ML-r2SCAN+rVV10 predicts that K2NbSe2 [R3m] has an absorption of a small sphere in water (700 to 1350 nm) of 5.6 μm²/μm³.
ML-r²SCAN gives Cr4GaSi [P4/mmm] an absorption of a small sphere in water (700 to 1350 nm) of 3.3 μm²/μm³.
ML-r²SCAN predicts that AuIrPd4 [P4/mmm, no. 123] has an absorption of a small sphere in water (700 to 1350 nm) of 2.5 μm²/μm³.
ML-r²SCAN predicts that Al9ScMg4ErY9 [R-3m, no. 166] has an absorption of a small sphere in water (700 to 1350 nm) of 4.5 μm²/μm³.
ML-r²SCAN predicts that ordered Ba0.75Sr2.25PbC2 [P6_3/mmc, no. 194] has an absorption of a small sphere in water (700 to 1350 nm) of 6.7 μm²/μm³.
ML-r²SCAN gives GaIn2Cu4Sr [R-3m, no. 166] an absorption of a small sphere in water (700 to 1350 nm) of 3.9 μm²/μm³.
ML-r²SCAN predicts that NiCoZr3 [C2/m, no. 12] has an absorption of a small sphere in water (700 to 1350 nm) of 4.0 μm²/μm³.
ML-r²SCAN gives Au8Ag [I4/mmm, no. 139] an absorption of a small sphere in water (700 to 1350 nm) of 0.77 μm²/μm³.
ML-r²SCAN gives RhNi2ZrO [P4/mmm, no. 123] an absorption of a small sphere in water (700 to 1350 nm) of 5.0 μm²/μm³.
ML-r²SCAN predicts that OsCuNb [P6_3/mmc, no. 194] has an absorption of a small sphere in water (700 to 1350 nm) of 3.2 μm²/μm³.
ML-r²SCAN predicts that Ga3Mn6Sc4Si9 [P4/mmm, no. 123] has an absorption of a small sphere in water (700 to 1350 nm) of 4.7 μm²/μm³.
ML-r²SCAN predicts that SnRh4Pd5 [P4/mmm, no. 123] has an absorption of a small sphere in water (700 to 1350 nm) of 2.6 μm²/μm³.
ML-r²SCAN predicts that Zr3PtAu2Al3 [P-62m] has an absorption of a small sphere in water (700 to 1350 nm) of 4.5 μm²/μm³.
ML-r²SCAN predicts that Mo5W2Sc5 [C2/m, no. 12] has an absorption of a small sphere in water (700 to 1350 nm) of 4.3 μm²/μm³.
ML-r²SCAN gives La8Ga3AgSn4Ge6 [P42/mmc] an absorption of a small sphere in water (700 to 1350 nm) of 5.1 μm²/μm³.
ML-r²SCAN predicts that Au3Pd2Sr3 [P-43m, no. 215] has an absorption of a small sphere in water (700 to 1350 nm) of 8.3 μm²/μm³.